Surrogate-model predictions for possibly hypothetical materials (not calculations).

Calculations on the interface between V(110) and CrB-structured VB(101) with ML-r2SCAN+rVV10 (remark: this method failed a lab check) yield a work of adhesion (at most twice the metal's surface energy) of 5.5 J/m².

Calculations on the interface between AgMg(110) and B-ended aluminium diboride-structured NbB2(0001) with ML-r2SCAN+rVV10 (remark: this method failed a lab check) yield a work of adhesion (at most twice the metal's surface energy) of 2.19 J/m².

With ML-r2SCAN+rVV10, we obtain for the interface between Sr(001) and β-YF3-structured YF3(111) (remark: this method failed a lab check) a work of adhesion (at most twice the metal's surface energy) of 0.64 J/m².

Calculations on the interface between Nb(110) and rutile-structured SnO2(110) with ML-r2SCAN+rVV10 (remark: this method failed a lab check) yield a work of adhesion (at most twice the metal's surface energy) of 3.15 J/m².

Calculations on Y(0001) on SrF2(110) (fluorite structure) with ML-r2SCAN+rVV10 (remark: this method failed a lab check) yield a work of adhesion (at most twice the metal's surface energy) of 0.80 J/m².

Calculations on TiN(001) on HfC(110) (rock salt structure) with ML-r2SCAN+rVV10 (remark: this method failed a lab check) yield a work of adhesion (at most twice the metal's surface energy) of 2.78 J/m².

Calculations on the interface between Al(111) and ζ-Fe2N-structured Mo2C(110) with ML-r2SCAN+rVV10 (remark: this method failed a lab check) yield a work of adhesion (at most twice the metal's surface energy) of 2.03 J/m².

Calculations on the interface between Na(110) and CrB-structured YSi(010) with ML-r2SCAN+rVV10 (remark: this method failed a lab check) yield a work of adhesion (at most twice the metal's surface energy) of 0.53 J/m².

With ML-r2SCAN+rVV10, we obtain for the interface between Mg(0001) and rock salt-structured NbN(110) (remark: this method failed a lab check) a work of adhesion (at most twice the metal's surface energy) of 1.32 J/m².

Calculations on the interface between TiN(001) and anti-rutile-structured Ti2N(111) with ML-r2SCAN+rVV10 (remark: this method failed a lab check) yield a work of adhesion (at most twice the metal's surface energy) of 2.67 J/m².

With ML-r2SCAN+rVV10, we obtain for the interface between Na(110) and N-ended δ-MoN-structured MoN(11−20) (remark: this method failed a lab check) a work of adhesion (at most twice the metal's surface energy) of 0.53 J/m².

With ML-r2SCAN+rVV10, we obtain for Au(001) on NaF(110) (rock salt structure) (remark: this method failed a lab check) a work of adhesion (at most twice the metal's surface energy) of 0.53 J/m².